| formula | functional | predicted bandgap of AlP [eV] |
|---|---|---|
| AlP/In0.125Ga0.875As0.125Sb0.875 on InP(001) | ML-HSE06 + SOC | 1.45 |